# Values estimated by a neural network

[ML-r2SCAN+rVV10] Fm-3m CoSi2(110) on Pm-3m BaSnO3(100), fit 3: minimum distance across the interface d_min = 1.7 Å
[ML-r2SCAN+rVV10] cubic Ar(111) deposited on orthorhombic RuAs2(010): minimum distance across the interface d_min = 3.6 Å
[ML-r2SCAN+rVV10] cubic PbTiO3(100) deposited on hexagonal LaSeF(10-10): minimum distance across the interface d_min = 2.0 Å
[ML-r2SCAN+rVV10] cubic Ar(111) deposited on Nb2O5(001) (P2_1/m): minimum distance across the interface d_min = 3.3 Å
[ML-r2SCAN+rVV10] cubic BaSe(100) deposited on cubic PbSe(100): minimum distance across the interface d_min = 3.1 Å
[ML-r2SCAN+rVV10] P63/mmc Mg(0001) on I-42m Cu2HgSiTe4(103): minimum distance across the interface d_min = 2.6 Å
[ML-r2SCAN+rVV10] face-centered cubic Al(111) deposited on B1 LiF(100): minimum distance across the interface d_min = 2.2 Å
[ML-r2SCAN+rVV10] antifluorite Rh2P(100) deposited on 4H SiC(0001)B, fit 2: minimum distance across the interface d_min = 2.2 Å
[ML-r2SCAN+rVV10] P-43m Cu3VSe4(110) on F-43m BP(110): minimum distance across the interface d_min = 2.1 Å
[ML-r2SCAN+rVV10] B2 NdZn(100) deposited on hexagonal La(0001): minimum distance across the interface d_min = 2.9 Å
[ML-r2SCAN+rVV10] body-centered cubic Li(110) deposited on BSi(011) (Pnma), fit 4: minimum distance across the interface d_min = 2.3 Å
[ML-r2SCAN+rVV10] 3C-Ag(111) deposited on tetragonal HgI2(001): minimum distance across the interface d_min = 2.9 Å
[ML-r2SCAN+rVV10] monoclinic HfZrO4(001) [ferroelectric hafnia (100)] deposited on hexagonal TaSi2(0001): minimum distance across the interface d_min = 1.9 Å
[ML-r2SCAN+rVV10] cubic TaC(100) deposited on zircon-type ZrSiO4(110): minimum distance across the interface d_min = 2.2 Å
[ML-r2SCAN+rVV10] Fm-3m Au(111) on Pnna GeAsSe(001), fit 2: minimum distance across the interface d_min = 2.7 Å
[ML-r2SCAN+rVV10] tetragonal MgAs4(100) deposited on antifluorite Na2Te(110): minimum distance across the interface d_min = 2.7 Å
[ML-r2SCAN+rVV10] tetragonal V8N(100) deposited on trigonal La2O3(01-11): minimum distance across the interface d_min = 1.9 Å
[ML-r2SCAN+rVV10] trigonal Sb2Te(0001) deposited on cubic RbMnF3(100): minimum distance across the interface d_min = 3.1 Å
[ML-r2SCAN+rVV10] hexagonal Nb2AlC(10-10) deposited on B1 MgO(100): minimum distance across the interface d_min = 2.1 Å
[ML-r2SCAN+rVV10] tetragonal Sn(100) deposited on rhombohedral MgAl2Se4(0001): minimum distance across the interface d_min = 3.7 Å
[ML-r2SCAN+rVV10] P63/mmc InSe(0001) on Fm-3m Pd(111): minimum distance across the interface d_min = 2.5 Å
[ML-r2SCAN+rVV10] rhombohedral Y2C(0001) deposited on cubic ZrO2(111): minimum distance across the interface d_min = 2.3 Å
[ML-r2SCAN+rVV10] I4/mmm TiH2(101) on Immm Rb2PtS2(001): minimum distance across the interface d_min = 2.9 Å
[ML-r2SCAN+rVV10] Pcca BiGaO3(001) on Fm-3m TiC(100): minimum distance across the interface d_min = 1.9 Å
[ML-r2SCAN+rVV10] cubic Ta3Al2C(110) deposited on rhombohedral CuAlO2(01-12): minimum distance across the interface d_min = 1.8 Å
[ML-r2SCAN+rVV10] hexagonal Ti(0001) deposited on cubic ZnGa2O4(110), fit 2: minimum distance across the interface d_min = 1.9 Å
[ML-r2SCAN+rVV10] cementite-type Cr3C(010) deposited on GaSe(0001) (P6_3/mmc): minimum distance across the interface d_min = 2.3 Å
[ML-r2SCAN+rVV10] tetragonal CoPt(001) deposited on tetragonal ZnSnAs2(110): minimum distance across the interface d_min = 2.4 Å
[ML-r2SCAN+rVV10] P21 Te2O5(001) on I4/mcm CuAl2(110), fit 2: minimum distance across the interface d_min = 1.7 Å
[ML-r2SCAN+rVV10] orthorhombic Y3Ge5(011) deposited on orthorhombic CaZrO3(010): minimum distance across the interface d_min = 2.1 Å
[ML-r2SCAN+rVV10] L12-ordered CuAu3(111) deposited on orthorhombic perovskite LaCrO3(110): minimum distance across the interface d_min = 2.0 Å
[ML-r2SCAN+rVV10] stannite-type Cu2CdGeTe4(001) deposited on trigonal Si3N4(10-10): minimum distance across the interface d_min = 1.9 Å